Surrogate-model predictions

When Fd-3m Fe3O4(110) on P63/mmc Zr3Al3C5(0001) is calculated with ML-estimated r2SCAN+rVV10, the work of separation is 2.72 J/m².
When cubic SrMg (100) on a cubic TmAu (110) substrate is calculated with ML-estimated r2SCAN+rVV10, the work of separation is 1.69 J/m².
We ran ML-estimated r2SCAN+rVV10 on a Ta (110)/VSi2 (0001) stack (remark: this method has passed no lab check, and failed one on pairs that react) and found that its work of separation is 4.97 J/m².
We ran ML-estimated r2SCAN+rVV10 on Fm-3m Co2FeAl(100) on Pa-3 RuTe2(100) (remark: this method failed a lab check: work of separation) and found that its work of separation is 2.25 J/m².